Formula, Symmetry, Theory, Remark, Result
Rh(110)/monolayer PtTe2, -, ML-r²SCAN+rVV10, -, work of separation without relaxation 2.33 J/m²
Gd(SbO3)3, "P21/c, No. 14", ML-DFT-r2SCAN, -, bulk modulus K 151 GPa
largely disordered Ta3Ca on amorphous Al2O3 with 4.5 O/nm² between them, -, ML-DFT-r2SCAN, a learned potential made the glass, ideal work of separation with unrelaxed surfaces 2.89 J/m²
Na2HgF4, "Pca21, No. 29", ML-DFT-HSE06, -, high-frequency relative permittivity 2.27